# Neural-network predictions for materials that may not exist

- langbeinite-type Rb2Ca2(SO4)3: ML-r2SCAN mh 42 mₑ